| Crystal | Method | Remark | Electron barrier [eV] |
|---|---|---|---|
| film of LaZn4 on CdSe(000-1) | ML-r2SCAN with HSE06 band edges | this method failed a lab check | -0.17 |
| film of Zr2Si on 3C-SiC(100) | ML-r2SCAN with HSE06 band edges | this method failed a lab check | 0.46 |